Estimates, from a fitted model

# ML-estimated average volume per atom [Å³]; ML-estimated enthalpy of formation from the elements [eV/at.]; ML-estimated thermal conductivity κ [W m⁻¹ K⁻¹]; ML-estimated Young's modulus [GPa]
AlB₃SeSNCl₅ is 23.4, -1.02, 1.63, 16
YSbPb₂S₆ is 24.3, -0.87, 0.67, 53
Er₂Be₂PtO₇ is 10.61, -2.87, 3.45, 220
Na₂Ga₆Si₃Te₁₄ is 30.7, -0.46, 0.95, 32
GeH₁₂C₄O₃ [P2₁/c] is 9.30, -0.47, 1.81, 15
KSm2Ge4ClO10 is 15.31, -2.53, 1.94, 90
SnH₈C₄N₂Cl₂ is 12.46, -0.23, 1.70, 15
SrSc₂O₃Se is 15.52, -3.35, 3.35, 150
Nd₂MgSi₂ is 23.4, -0.74, 8.6, 130
AgMnTe2 is 27.1, -0.29, 7.6, 28
Cu₀.₈₇₄₂Tl₀.₀₅₅₈Cd₂.₁₅In₀.₉₃Se₄ is 26.4, -0.59, 2.06, 48
FeMn₀.₆₈₆Mg₀.₀₁₄CoO₄ is 10.18, -1.68, 4.78, 170
SmCo₄P₂ is 13.24, -0.80, 4.90, 210
NaTbO₂ [P2₁/c] is 14.09, -3.08, 4.00, 140
CeNi₃B₂ is 11.70, -0.48, 24.9, 210
Cd4SSe1.55Re0.45Te is 27.6, -0.55, 1.48, 47
Rb₂TbCr₂CdF₁₈ is 16.01, -2.79, 1.00, 27
phosphoryl fluoride [P2₁/c] is 14.53, -2.68, 1.75, 19
KCr₃O₉ is 15.07, -1.78, 2.17, 33
Mn₇Br₂F₁₂ is 14.78, -2.73, 2.55, 67
Nd2Se2O is 22.9, -2.79, 2.01, 90
Br₂OTi₂Tl is 21.8, -1.60, 1.23, 54
LiTeCrO6 is 11.17, -1.64, 3.85, 120
NbBi₄BrO₈ is 15.97, -1.66, 0.87, 90
RuC₃SiO₃ is 16.81, -0.99, 9.2, 44
K₃DyFeP₃ is 27.3, -0.77, 1.59, 40
CsTi2P3O12 is 13.52, -2.83, 2.85, 130
Mn2TiGa is 14.29, -0.39, 13.7, 170
EuZn₃ [R3̄m] is 20.5, -0.31, 15.5, 75
NaDySe₂O₈ [Pna2₁] is 13.44, -1.76, 2.09, 75
CdNb₂S₆ is 20.7, -0.94, 2.76, 61
Dy₄Al₁₂Pd [Im3̄m] is 18.84, -0.52, 25.2, 150